orthorhombic CsCeHgTe3 (space group Cmcm), T = 300 K; ML-r2SCAN+rVV10; kL (no isotope scattering) 0.71 W m⁻¹ K⁻¹
Y2Si2O7/Si3Ge interface; ML-r2SCAN with hybrid band edges (remark: a learned potential made the glass; this method failed a lab check); conduction band discontinuity (Y2Si2O7 relative to Si3Ge) 2.46 eV
a-(La2O3)0.389(TiO2)0.5(SiO2)0.111; an ML model of a learned potential; dens. 5.33 g/cm³
monoclinic LiSiSbO5 (space group C2/c); ML-DD-r2SCANH with spin-orbit coupling; predicted band-gap energy 6.97 eV
Zr(0001)/LaScO3(001) (orthorhombic perovskite type); ML-r2SCAN+rVV10 (remark: this method failed a lab check); work of separation W_sep 2.17 J/m2
orthorhombic ordered Mg0.75Zn0.25O (space group Pmc2_1); ML-r²SCAN; incompressibility 132 GPa
Nb3Al2C(110) (P4_132)/NbIr3(111) (Pm-3m) stack; ML-r2SCAN+rVV10 (remark: this method failed a lab check); work of separation W_sep 4.55 J/m2
MoSi2N4 monolayer/TiN(100) interface; ML-r2SCAN+rVV10; unrelaxed W_sep 0.53 J/m2
Mn5Ga2Si3 (space group R-3m), neutral Ga vacancy, Ga-rich; ML-r²SCAN; defect formation enthalpy ΔHf 1.66 eV
CoSn(0001) (P6/mmm)/ScGaSb2(100) (P-4m2) [zincblende (110)] stack; ML-r2SCAN+rVV10 (remark: this method failed a lab check); work of separation W_sep 2.43 J/m2
Ti3Ga contact on AlN(10-10); ML-r²SCAN; interface energy 1.40 J/m2
zircon-type thorium orthogermanate (110), from the bulk band edges; ML-r²SCAN; ionisation energy 7.82 eV
orthorhombic BaSrZnP2 (space group Cmc2_1); ML-HSE06; predicted band-gap energy 1.06 eV
triclinic C16H14N2Se3 (space group P-1); ML-r2SCAN+rVV10; hole mass 5.6 mₑ
AuScSnSeS2 (space group P2/m); ML-r²SCAN; incompressibility 45.3 GPa
tetragonal RhGa2 (space group I4/mmm); ML-r²SCAN; formation energy from the elements -0.48 eV atom⁻¹
Ga0.5625In0.4375As/Ga0.6875Al0.3125As heterojunction on InP(001); ML-HSE06 + spin-orbit coupling (remark: this method failed a lab check); CBO (Al0.3125Ga0.6875As − In0.4375Ga0.5625As) 0.47 eV
rhombohedral Ti5Re4Al (02-21) (space group R-3m); ML-r²SCAN; specific surface energy 2.79 J/m2
monoclinic ordered PbZr0.8Ti0.2O3 (space group Cm), point defect Bi_Pb; ML-r2SCAN with HSE06 band edges (remark: further charges may be stable); (+1/0) thermodynamic transition level above the valence band edge 3.32 eV
orthorhombic BaPa2O6 (space group Pnma); ML-HSE06; high-frequency dielectric constant ε∞ 3.95
monoclinic Si8Te2Ga (space group C2/m); ML-r²SCAN; incompressibility 43.3 GPa
Cu3F8 (space group P21/c); ML-HSE06; predicted band-gap energy 2.51 eV
rhombohedral antimony sesquioxide (space group R-3c), point defect O_i, at the defect's most favorable μ limit; ML-r2SCAN with HSE06 band edges (remark: further charges may be stable); defect formation enthalpy with the Fermi energy at midgap 0.81 eV
BaSiN2(010) (Cmce) covered by Mg2SiO4(101) (Pnma); ML-r2SCAN+rVV10 with HSE06 band edges; VBO (Mg2SiO4 − BaSiN2) -2.92 eV